* Fr2Na3Br5 (R-3, no. 148): ML-r2SCAN+rVV10 predicted bandgap energy 4.44 eV